formula & symmetry & case & functional & remark & result \\
\hline
tetragonal SnGa3Ni4La2 & P-4m2, #115 & - & ML-r2SCAN & - & predicted band gap 0.00 eV \\
amorphous Si75Ca25 oxynitride with 31% N & - & - & ML-r²SCAN with HSE06's shift & a learned potential made the glass; this method failed a lab check & predicted Tauc gap 5.47 eV \\
monoclinic SnMnBr4 & C2/m, #12 & - & ML-r²SCAN+U+rVV10 & - & rigidity modulus 9.1 GPa \\
Ta4VPb3S14O2 & Cmcm & (023) surface & ML-r2SCAN & - & γ_surf 0.20 J/m^2 \\
orthorhombic Tl2Zr3Rb2O8 & Ibam, #72 & - & ML-HSE06 & - & predicted band gap 3.69 eV \\
GaN(0001) contacted by Ta3B4 & - & - & ML-r²SCAN with HSE06 band edges & this method failed a lab check & electron barrier height 1.34 eV \\
tetragonal Ni5Cr4P5 & I-4, #82 & - & ML-r2SCAN & without LO-TO splitting & top zone-centre optical mode 426 cm⁻¹ \\
I4/mmm TiH2(101) on P-3m1 SrMg2N2(0001) & - & - & ML-r²SCAN+rVV10 & this method failed a lab check & work of separation 1.06 J/m^2 \\
tetragonal SiBiSb2AsO8 & I-42m, #121 & - & ML-HSE06 & - & predicted band gap 3.87 eV \\
orthorhombic CuAl2La8Ca & Cmmm, #65 & - & ML-r2SCAN & - & bulk resistivity at room temperature 177 micro-ohm cm \\
bilayer MoCu2S4 & - & - & ML-r²SCAN+rVV10 & this method failed a lab check & work of separation 0.282 J/m^2 \\
monoclinic Sr5GeP2 & P2_1/c, #14 & (0 0 1) slab, from the bulk band edges & ML-r²SCAN+rVV10 & - & ionization potential 2.53 eV \\
hexagonal Mg (magnesium metal) & P6_3/mmc, #194 & isolated Sb solute atom & ML-r²SCAN+rVV10 & - & impurity solution energy relative to its pure element -0.45 eV \\
CrWO6 & P21/c & - & ML-r2SCAN & without LO-TO splitting & top zone-centre optical mode 1110 cm⁻¹ \\
hexagonal Sr2AlSiGePt & P-6m2, #187 & - & ML-r2SCAN & - & predicted band gap 0.00 eV \\
tetragonal CuSi2 & I4/mcm, #140 & - & ML-PBEsol & - & bulk resistivity at room temperature 7.1 micro-ohm cm \\
amorphous B45N35H20 at 2.378 g/cm³ & - & - & ML-r²SCAN+rVV10 & a learned potential made the glass & energy of formation from the elements -0.62 eV atom⁻¹ \\
hexagonal Yb5Si3C & P6_3/mcm, #193 & (10-10) slab & ML-r2SCAN & - & electron work function 4.04 eV \\
triclinic O28H34N4 & P-1, #2 & - & ML-HSE06 & - & predicted band gap 4.46 eV \\
tetragonal Al2GeS & P-4m2, #115 & Ge-on-Al antisite defect, Δμ at the growth limit of lowest defect ΔHf & ML-r²SCAN with HSE06 band edges & further charges may be stable & energy of defect formation with the Fermi level at the gap centre 0.81 eV \\
amorphous Ag14Se86 & - & - & ML-r2SCAN & a learned potential made the glass & static dielectric constant 15.8 \\
amorphous titanium-zirconium-nitrogen (78 at.% Ti, 11 at.% Zr and 11 at.% N, mass density 2.469 g cm⁻³) & - & - & ML-r²SCAN+rVV10 & a learned potential made the glass & energy of formation from the elements -0.21 eV atom⁻¹ \\
ZrRu2 on c-BN(110) & - & - & ML-r2SCAN & - & γ_int 3.29 J/m^2 \\
tetragonal TiLiNaF6 & P-42_1m, #113 & - & ML-r2SCAN & - & hole mass 16.0 m₀ \\
Rb2KMg3H9 & R32 & - & ML-r2SCAN & without LO-TO splitting & top zone-centre optical mode 1341 cm⁻¹ \\
CeY3Sb4 & Cmmm & - & ML-r2SCAN & - & ΔEf -1.39 eV atom⁻¹ \\
amorphous Nb72Si17Al11 oxide & - & - & ML-r²SCAN+rVV10 & a learned potential made the glass & material density 3.76 g/cm^3 \\
monoclinic VK3SbPO9 & P2_1/c, #14 & - & ML-r2SCAN & - & hole mass 26.1 m₀ \\
LiPb(11-20) on top of cubic C(100) & - & - & ML-r²SCAN+rVV10 with HSE06 band edges & this method failed a lab check & electron barrier height 4.40 eV \\
InGaO3(11-20)/MnPS3(001) interface & - & - & ML-r²SCAN+rVV10 with HSE06 band edges & - & Ev(InGaO3) - Ev(MnPS3) 0.06 eV \\
In0.3125Ga0.6875As0.5P0.5/In0.625Ga0.375P on GaAs(110) & - & - & ML-HSE06 + spin-orbit coupling & this method failed a lab check & Ec(In0.625Ga0.375P) - Ec(In0.3125Ga0.6875As0.5P0.5) 0.06 eV \\
amorphous As7Se46S47 & - & - & ML-r²SCAN+rVV10 & a learned potential made the glass & Young's modulus 10.7 GPa \\